| compound | space group | system | theory | remark | result |
|---|---|---|---|---|---|
| orthorhombic Cd$_2$CaTlO$_4$F | Fmmm, No. 69 | T/K = 300 | ML-r2SCAN | - | isotopically pure lattice thermal conductivity 3.12 W/(m K) |
| triclinic Ca$_{14}$VCu$_{21}$O$_{36}$ | P$\bar{1}$, No. 2 | - | ML-r2SCAN | - | mean electron effective mass 2.48 electron masses |
| GaAs0.3125Sb0.6875/Zn0.25Mg0.75Se0.0625Te0.9375 on InP(001) | - | - | ML-HSE06 + SOC | this method failed a lab check | hole barrier from the first layer into the second 1.02 eV |
| 1L-PbI$_2$ on a HfN(100) electrode | - | - | ML-r2SCAN+rVV10 | - | unrelaxed work of separation 1.74 J/m² |
| cubic Cd$_6$Ga$_2$O | Fm$\bar{3}$m, No. 225 | V$_\text{Cd}$ migration, path: the easiest | ML-r2SCAN on a learned potential's paths | - | migration barrier 0.21 eV |
| a-Hf$_{0.9}$Si$_{0.1}$O$_2$ on top of 4H-SiC | - | - | ML-r2SCAN with hybrid band edges | a learned potential made the glass; this method failed a lab check | electron barrier 1.08 eV |
| Pt3Sn on AlGaSb2(001) | - | - | ML-r2SCAN | - | interface energy -0.56 J/m² |
| Al(001) on MoC(10−11) (tungsten carbide structure) | - | - | ML-r2SCAN+rVV10 | this method failed a lab check | work of separation 3.31 J/m² |
| tetragonal BeCP$_2$ | I$\bar{4}$2d, No. 122 | (1 1 0) surface plane | ML-r2SCAN+rVV10 | - | ionization potential 5.54 eV |
| tetragonal Rb$_2$NiCl$_4$ | I4/mmm, No. 139 | - | ML-r2SCAN | - | bulk modulus 21.6 GPa |
| monoclinic InAl$_2$SnS$_6$ | C2/c, No. 15 | - | ML-r2SCAN | - | formation energy -0.89 eV per atom |
| triclinic K$_2$Ca$_2$WO$_6$ | P1, No. 1 | - | ML-r2SCAN+rVV10 | - | estimated band gap 3.70 eV |
| bilayer of ZrTeO | - | - | ML-r2SCAN+rVV10 | this method failed a lab check | work of separation 0.309 J/m² |
| Yb2Bi3PSe2S6 | Cmc21 | - | ML-HSE06 | - | estimated band gap 1.33 eV |
| monoclinic TlSmW$_2$O$_8$ | C2/c, No. 15 | - | ML-DD-r2SCANH with spin-orbit coupling | 4f levels left out | estimated band gap 4.87 eV |
| Ba2Mg2MoSeO10 | Cmcm | Zn on Mg's site | ML-r2SCAN with HSE06 band edges | further charges may be stable | transition level above valence band (0/-1) 3.98 eV |
| Fm-3m Pd(111) on Fm-3m LiCl(100), fit 2 | - | - | ML-r2SCAN+rVV10 with HSE06 band edges | this method failed a lab check | electron barrier 4.19 eV |
| tetragonal SrAuGa$_6$ | P4/mmm, No. 123 | - | ML-PBEsol + SOC | - | resistivity at 300 K 20.0 μΩ cm |
| rhombohedral Y$_2$OsRh$_3$ | R$\bar{3}$m, No. 166 | (10$\bar{1}$1) surface plane | ML-r2SCAN | - | surface energy 1.97 J/m² |
| orthorhombic BaAc$_2$Hf$_6$N$_9$ | Cmcm, No. 63 | - | ML-r2SCAN | - | shear modulus 108 GPa |
| amorphous Si37Y35Al18Ti10 oxide | - | - | ML-HSE06 | a learned potential made the glass | estimated gap with tail states 4.76 eV |
| MgSc2HfTe6 | P-31m | - | ML-HSE06 | - | estimated band gap 0.89 eV |
| orthorhombic Nd$_2$ScRhBi$_4$ | Amm2, No. 38 | - | ML-r2SCAN+rVV10 | - | shear modulus 29.7 GPa |
| trigonal AgKHgBr$_6$ | P312, No. 149 | - | ML-r2SCAN+rVV10 | - | estimated band gap 0.39 eV |